Values estimated by a neural network (not simulated directly):

[ML-DFT-r2SCAN] W4YNa5O16 (P42/m): average linear thermal expansivity at room temperature = 17 ppm/K
[ML-r2SCAN, quasi-harmonic to first order] TiAs2 (P6222): direction-averaged linear expansion coefficient α_L(300 K) computed with the r2SCAN functional = 12 ppm/K
[ML-r2SCAN, quasi-harmonic to first order] ZrNb2Fe5 (R-3m): direction-averaged linear expansion coefficient α_L(300 K) computed with the r2SCAN functional = 8 ppm/K
[ML-r2SCAN, quasi-harmonic to first order] Sn3Ga2La2 (C2/m): direction-averaged linear expansion coefficient α_L(300 K) computed with the r2SCAN functional = 14 ppm/K